Surrogate-model predictions

| formula | theory | remark | work of separation [J/m²] |
|---|---|---|---|
| Fm-3m Ag(111) on Cmcm Hf3AlN(010) | ML-r2SCAN+rVV10 | - | 3.06 |
| film of Os (0001) on Si-terminated Mo₅Si₃ (110) | ML-r2SCAN+rVV10 | this method has passed no lab check, and failed one on pairs that react | 4.49 |
| film of Cu (110) on TiSe₂ (0001) | ML-r2SCAN+rVV10 | - | 1.35 |
| film of NaErS₂ (0001) on DyCl₃ (021) | ML-r2SCAN+rVV10 | - | 0.38 |
| film of NiSb₂ (010) on rhombohedral Ga₂O₃ (011̄2) | ML-r2SCAN+rVV10 | this method failed a lab check: work of separation | 0.68 |
| film of Th (100) on monoclinic HfO₂ (101̄) | ML-r2SCAN+rVV10 | this method failed a lab check: work of separation | 1.59 |
| film of WB (112) on LiGa (100) | ML-r2SCAN+rVV10 | - | 2.71 |
| film of CrO₂ (110) on Zr₂N₂S (0001) | ML-r2SCAN+rVV10 | this method failed a lab check: work of separation | 1.27 |
| film of Th (100) on LaCu₂ (0001) | ML-r2SCAN+rVV10 | - | 2.87 |
| film of Lu (0001) on Cu₃Sn (001) | ML-r2SCAN+rVV10 | - | 2.87 |
| film of NiSb (101̄1) on Gd₂BiO₂ (001) | ML-r2SCAN+rVV10 | - | 2.37 |
| film of δ-NbN (100) on B (011̄2) | ML-r2SCAN+rVV10 | this method failed a lab check: work of separation | 2.62 |
| film of ZrSiO₄ (100) on K₂PdCl₆ (111) | ML-r2SCAN+rVV10 | - | 0.54 |
| film of cubic CdS (110) on ZnCl₂ (010) | ML-r2SCAN+rVV10 | - | 0.6 |
| Fm-3m PtSn2(111) on P-3m1 MgI2(0001) | ML-r2SCAN+rVV10 | this method failed a lab check: work of separation | 0.25 |
| film of cubic La (110) on Ca₂Ta₂O₇ (110) | ML-r2SCAN+rVV10 | this method failed a lab check: work of separation | 1.77 |
| film of In (110) on cubic GeTe (100) | ML-r2SCAN+rVV10 | this method failed a lab check: work of separation | 0.62 |
| film of Ir (110) on NbSe₂ (0001) | ML-r2SCAN+rVV10 | - | 2.1 |
| I4/mmm VNi3(001) on Pnma NiGe(001) | ML-r2SCAN+rVV10 | - | 3.74 |
| film of Hf₃AlN (010) on Y₂SiO₅ (201̄) | ML-r2SCAN+rVV10 | this method failed a lab check: work of separation | 1.86 |
| film of WN (101̄0) on ZrAl₃ (101) | ML-r2SCAN+rVV10 | - | 2.79 |
| Fm-3m Co2FeAl(110) on P21/m TaSe3(001) | ML-r2SCAN+rVV10 | - | 1.76 |
| film of MgPd (110) on Mg₃Sb₂ (101̄1) | ML-r2SCAN+rVV10 | this method failed a lab check: work of separation | 1.3 |
| film of Hf (101̄1) on Tb (101̄1) | ML-r2SCAN+rVV10 | - | 2.7 |
| P42/mnm IrO2(100) on P4/nmm LaOF(001) | ML-r2SCAN+rVV10 | this method failed a lab check: work of separation | 2.08 |
| film of CoSi₂ (111) on FeAl₆ (111) | ML-r2SCAN+rVV10 | - | 2.51 |
| film of SnF₄ (001) on SrHfO₃ (101) | ML-r2SCAN+rVV10 | - | 0.75 |
| film of Re (101̄1) on LaRh₂ (111) | ML-r2SCAN+rVV10 | - | 3.58 |
| film of Tl (0001) on Hf₂Ge (112) | ML-r2SCAN+rVV10 | - | 1.87 |
| film of TiRu (100) on Ir (111) | ML-r2SCAN+rVV10 | - | 5.8 |
| Fm-3m SrS(100) on I-42m Cu2CdGeSe4(001) | ML-r2SCAN+rVV10 | - | 0.65 |
| film of HoRh (100) on PtSi (101) | ML-r2SCAN+rVV10 | - | 3.9 |